Task: estimate the ML model of a dielectric-dependent hybrid + spin-orbit coupling result for β-Ga0.75Al1.25O3/β-Al1.25In0.25Ga0.5O3, pseudomorphic on β-AlGaO3(010) (remark: this method failed a lab check).
Answer: CBO (β-Al1.25In0.25Ga0.5O3 relative to β-Al1.25Ga0.75O3) -0.65 eV

Task: estimate the ML-DFT-r2SCAN result for the V-Rh compound V3Rh7 (space group #12).
Answer: ħω_p 3.80 eV